This document contains no calculations or measurements, only machine-learned estimates of what each named method would give. Some random noise has been added.

Modelling a calcium dopant on a silicon site complexed with interstitial vanadium in zinc blende SiGe (compositionally ordered alloy) with estimated HSE06 hybrid DFT, one finds that the pairing energy (isolated defects minus complex) for neutral pair from neutral constituents is 2.1 eV.
If estimated HSE06 hybrid DFT is used for a pair made of Mn on the Si site and S on the Ge site in zinc-blende Si0.5Ge0.5 (F-43m, no. 216, ordered arrangement of the alloy atoms), the resulting association energy (positive means attraction) for neutral defects is 2.44 eV.
Modelling a monovacancy with three As and one Sn substituted in its first shell in α-Ge with estimated HSE06 hybrid DFT, one finds that the full dissociation energy (cost of separating the cluster into a vacancy and individual dopants, all neutral) is about 5.0 eV.
As for the aluminum–zirconium complex ($\mathrm{Al_{Ge}}$–$\mathrm{Zr_{i}}$) in zinc-blende SiGe (an ordered alloy), the E$_b$ for neutral defects (energy cost of separating the pair) with estimated HSE06 hybrid DFT comes out at 1.9 eV.
In the case of the Pd_i–Zn_Ge pair in Ge, the E_b (energy cost of separating the pair) for neutral defects from estimated HSE06 hybrid DFT is 1.32 eV.
Property: binding energy E_b for neutral defects (energy released on pairing); system: a pair made of a substitutional P impurity at the Si site and a substitutional Ag impurity at the Si site in zinc-blende Si0.5Ge0.5 (chemically ordered alloy); estimated HSE06 hybrid DFT value: about 0.88 eV.
